Surrogate-model predictions

Pnna GeAsSe(001) on Fd-3m C(100) by surrogate r²SCAN+rVV10 -> interface separation energy 0.5 J m-2
Mo(110) (Im-3m)/Pt₅Se₄(001) (P2₁/c) by surrogate r²SCAN+rVV10 -> interface separation energy 2.9 J m-2
Cmcm BaZnOS(010) on Fd-3m ZnCr2O4(100) by surrogate r²SCAN+rVV10 -> interface separation energy 0.9 J m-2
Co₂AlSi₂(01-11) (P-3m1)/Ag₂F(01-11) (P-3m1) by surrogate r²SCAN+rVV10 -> interface separation energy 2 J m-2
Ti₆Ge₅(010) (Ibam)/TlAlF₄(001) (P4/mmm) by surrogate r²SCAN+rVV10 (remark: this method failed a lab check: work of separation) -> interface separation energy 0.3 J m-2
Ti₂GaN(0001) (P6₃/mmc)/Nb₂C(100) (Pnma) by surrogate r²SCAN+rVV10 -> interface separation energy 3.6 J m-2
Ta₂C(01-11) (P-3m1)/Ni₂Si(100) (Pnma) by surrogate r²SCAN+rVV10 -> interface separation energy 4 J m-2
Ta₂Te₃(20-1) (C2/m)/Ni(100) (Fm-3m) by surrogate r²SCAN+rVV10 -> interface separation energy 1.5 J m-2
HoTl(110) (Pm-3m)/LaCd(110) (Pm-3m) by surrogate r²SCAN+rVV10 -> interface separation energy 2 J m-2
YZn(110) (Pm-3m)/Ta₃N₅(110) (Cmcm) by surrogate r²SCAN+rVV10 (remark: this method failed a lab check: work of separation) -> interface separation energy 2.1 J m-2
Cu₂ZnSiS₄(110) (Pmn2₁)/BiCuS₂(001) (Pnma) by surrogate r²SCAN+rVV10 -> interface separation energy 0.4 J m-2
Cr₃Si(100) (Pm-3n)/CuSe₂(101) (Pnnm) by surrogate r²SCAN+rVV10 -> interface separation energy 3.2 J m-2
Pm-3m VTc(110) on P-3m1 Rb2PtC2(10-10) by surrogate r²SCAN+rVV10 (remark: this method failed a lab check: work of separation) -> interface separation energy 0.6 J m-2
film of W(110) on Si-ended W₅Si₃(110) by surrogate r²SCAN+rVV10 (remark: this method has passed no lab check, and failed one on pairs that react) -> work of interfacial separation per unit area 4.2 J m-2
Cmcm YSi(001) on P63/mmc Tc(10-11) by surrogate r²SCAN+rVV10 -> interface separation energy 3.4 J m-2
Pm-3m YAg(110) on Fm-3m Pb(111) by surrogate r²SCAN+rVV10 -> interface separation energy 1.6 J m-2
Au(100) (Fm-3m)/Y₃GaO₆(110) (Cmc2₁) by surrogate r²SCAN+rVV10 (remark: this method failed a lab check: work of separation) -> interface separation energy 0.9 J m-2
CaSO₄(001) (Cmcm)/LiO(0001) (P6₃/mmc) by surrogate r²SCAN+rVV10 -> interface separation energy 0.5 J m-2
LiPb(01-12) (R-3m)/W₅Si₃(110) (I4/mcm) by surrogate r²SCAN+rVV10 -> interface separation energy 2.1 J m-2
Im-3m Cr(111) on P42/mnm MoO2(101) by surrogate r²SCAN+rVV10 -> interface separation energy 3.2 J m-2
I4/mcm CuAl2(101) on Pnma Ru2Si(100) by surrogate r²SCAN+rVV10 -> interface separation energy 4.6 J m-2
Pnma LaGaO3(001) on Pnma NdRhO3(100) by surrogate r²SCAN+rVV10 -> interface separation energy 3.1 J m-2
Cu₃Au(111) (Pm-3m)/Ti₃SiC₂(0001) (P6₃/mmc) by surrogate r²SCAN+rVV10 -> interface separation energy 4.1 J m-2
ZrB₁₂(110) (Fm-3m)/GdAlO₃(100) (Pnma) by surrogate r²SCAN+rVV10 (remark: this method failed a lab check: work of separation) -> interface separation energy 2.5 J m-2
MnBi(10-10) (P6₃/mmc)/RbDyO₂(10-14) (R-3m) by surrogate r²SCAN+rVV10 (remark: this method failed a lab check: work of separation) -> interface separation energy 0.4 J m-2
LaPd₃(111) (Pm-3m)/Ti₅Si₃(10-10) (P6₃/mcm) by surrogate r²SCAN+rVV10 -> interface separation energy 3.1 J m-2
CoGa₃(111) (P4₂/mnm)/Au(111) (Fm-3m) by surrogate r²SCAN+rVV10 -> interface separation energy 2.3 J m-2
Mg₃Nb₆O₁₁(0001) (P-3m1)/FeAs₂(001) (Pnnm) by surrogate r²SCAN+rVV10 -> interface separation energy 1.4 J m-2
Hf₅Ge₃(10-10) (P6₃/mcm)/SrTiN₂(001) (P4/nmm) by surrogate r²SCAN+rVV10 (remark: this method failed a lab check: work of separation) -> interface separation energy 2 J m-2
film of CuAu(101) on TaN-ended ε-TaN-structured TaN(11−21) by surrogate r²SCAN+rVV10 (remark: this method has passed no lab check, and failed one on pairs that react) -> work of interfacial separation per unit area 2.5 J m-2
GaP(100) (F-43m)/AlP(100) (F-43m) by surrogate r²SCAN+rVV10 -> interface separation energy 2.4 J m-2
Y₂C(10-14) (R-3m)/AgScO₂(01-12) (R-3m) by surrogate r²SCAN+rVV10 (remark: this method failed a lab check: work of separation) -> interface separation energy 2 J m-2